Estimates for ideal, clean interfaces

1. hexagonal TaSi2(10-10) grown on cubic Cu15Si4(110): ML-estimated r2SCAN+rVV10 work of separation 3.76 J m⁻²
2. hexagonal Pt2Ge(11-21) grown on monoclinic Hf2Te(100): ML-estimated r2SCAN+rVV10 work of separation 2.73 J m⁻²
3. P63/mmc Sr(10-11) on I-42d MgGeAs2(110): ML-estimated r2SCAN+rVV10 (remark: this method failed a lab check: work of separation) work of separation 1.69 J m⁻²
4. cubic ThN(111) grown on tetragonal ZrO2(101): ML-estimated r2SCAN+rVV10 (remark: this method failed a lab check: work of separation) work of separation 2.39 J m⁻²
5. P6/mmm BaAg5(11-21) on P63/mmc Ti(10-10): ML-estimated r2SCAN+rVV10 work of separation 2.38 J m⁻²
6. Fm-3m NdSb(100) on Im-3m V(100): ML-estimated r2SCAN+rVV10 work of separation 2.22 J m⁻²
7. cubic NbIr3(100) grown on hexagonal Mg(0001): ML-estimated r2SCAN+rVV10 work of separation 3.87 J m⁻²
8. tetragonal Ta2Ni(110) grown on trigonal BaMg2Bi2(0001): ML-estimated r2SCAN+rVV10 (remark: this method failed a lab check: work of separation) work of separation 2.74 J m⁻²
9. hexagonal Ru(10-10) grown on tetragonal TiSb2(101): ML-estimated r2SCAN+rVV10 work of separation 3.57 J m⁻²
10. P-62m TaN(10-11) on C2/m Ni3Sn4(100): ML-estimated r2SCAN+rVV10 work of separation 2.64 J m⁻²
11. Tl(0001) on a Ni2Si(101) (Co2Si type) substrate: ML-estimated r2SCAN+rVV10 (remark: this method has passed no lab check, and failed one on pairs that react) work of separation 1.7 J m⁻²
12. cubic Pd(111) grown on orthorhombic Pd3B(001): ML-estimated r2SCAN+rVV10 work of separation 3.32 J m⁻²
13. cubic LiTl(111) grown on cubic Li2O(111): ML-estimated r2SCAN+rVV10 (remark: this method failed a lab check: work of separation) work of separation 0.62 J m⁻²
14. orthorhombic CaAg(001) grown on TaN(10-10) [P-62m]: ML-estimated r2SCAN+rVV10 work of separation 2.65 J m⁻²
15. cubic Nb3Au(111) grown on trigonal SrMg2Bi2(0001): ML-estimated r2SCAN+rVV10 (remark: this method failed a lab check: work of separation) work of separation 1.95 J m⁻²
16. hexagonal MoC(10-11) grown on cubic Ti3AlC(100): ML-estimated r2SCAN+rVV10 work of separation 4.02 J m⁻²